Estimated by a model fitted to DFT

- film of antiperovskite Ti3InN(100) on orthorhombic BaAg2(011): ML-r2SCAN+rVV10 work of separation per unit area 1.34 J/m²
- film of cubic Ir3Ge7(110) on B2 TiRe(110): ML-r2SCAN+rVV10 work of separation per unit area 4.26 J/m²
- film of hexagonal V2AlC(0001) on rhombohedral Bi2Te3(0001): ML-r2SCAN+rVV10 (remark: this method failed a lab check: work of separation) work of separation per unit area 2.59 J/m²
- film of orthorhombic Sr2PdO3(001) on monoclinic HgCdO2(11-1): ML-r2SCAN+rVV10 work of separation per unit area 0.92 J/m²
- Pm-3m LaPb3(111) on Pm-3m RuAl(111): ML-r2SCAN+rVV10 work of separation per unit area 3.05 J/m²
- film of cubic SnF3(100) on SnSe(010) [Cmcm]: ML-r2SCAN+rVV10 work of separation per unit area 0.21 J/m²
- film of cubic ThN(111) on cubic Mo3Ga(111): ML-r2SCAN+rVV10 work of separation per unit area 3.6 J/m²
- film of fcc Pd(111) on orthorhombic PtSi(101): ML-r2SCAN+rVV10 work of separation per unit area 3.58 J/m²
- film of hexagonal PtSb(10-11) on orthorhombic V3B4(001): ML-r2SCAN+rVV10 work of separation per unit area 3.76 J/m²
- film of A-type Nd2O3(01-11) on hexagonal WSe2(0001): ML-r2SCAN+rVV10 work of separation per unit area 0.36 J/m²
- R-3m Sr2NBr(10-14) on F-43m SiGe(110): ML-r2SCAN+rVV10 work of separation per unit area 1 J/m²
- film of orthorhombic W2C(010) on rhombohedral AgScO2(01-12): ML-r2SCAN+rVV10 (remark: this method failed a lab check: work of separation) work of separation per unit area 2.27 J/m²
- Pm-3m TbHg(110) on Cc Cu2GeS3(010): ML-r2SCAN+rVV10 (remark: this method failed a lab check: work of separation) work of separation per unit area 2.17 J/m²
- film of orthorhombic W2C(010) on α-AlAsO4(01-12): ML-r2SCAN+rVV10 (remark: this method failed a lab check: work of separation) work of separation per unit area 2.83 J/m²
- film of tetragonal AlInAs2(112) [zincblende (110)] on rhombohedral KSmS2(10-14): ML-r2SCAN+rVV10 work of separation per unit area 0.59 J/m²
- Pb(111) on a TiSi(210) (FeB structure) substrate: ML-r2SCAN+rVV10 (remark: this method has passed no lab check, and failed one on pairs that react) interface separation energy 1.17 J/m²